La2Sc28SbAs7Se22 (R-3m)
functional: ML-DFT-HSE06
predicted E_g: 0.00 eV